ML estimates (not simulated directly)

[ML-r²SCAN] B2N2Zr3 in #160: estimated band gap = 0.00 eV